All values below are estimates from a machine-learned model of what the named method would give, not calculations or measurements. Some random noise has been added.

Note on Nb(110) in contact with Zr-ended orthorhombic perovskite-type CaZrO3(010) across an interface containing 1.0e15 F atoms per square centimetre (remark: not checked against measurements): relaxed interfacial work of separation with ML-r2SCAN is about 0.91 J/m2.
The predicted pair binding energy for the Li interstitial with the Te_N substitutional defect as its nearest neighbour in GaN (remark: all defects neutral), using ML-HSE06, is 0.2 eV.
The ML-r2SCAN prediction for the impurity-modified work of separation of K(110) deposited over O at a dose of 1.2e15 cm^-2 on MoC(10-11) (tungsten carbide structure) (remark: not checked against measurements) is 1.92 J/m2.
The ML-r2SCAN interface segregation energy (lowest-energy interface site minus semiconductor bulk site) for interstitial O at the interface of Si(110) with an overlayer of NiSi2 (fluorite type) (remark: an idealized interface) is 0.3 eV.
ML-r2SCAN interface segregation energy (lowest-energy interface site minus semiconductor bulk site) for substitutional N on the Si site at the buried interface of Ni2In3-covered Si(001) (remark: an idealized interface): about -2.7 eV.
For interstitial Zr with an extra Zn atom between lattice sites as its nearest neighbour in SiGe, the defect-pair binding energy (all species neutral, positive for attraction) expected from ML-HSE06 is 1.3 eV.
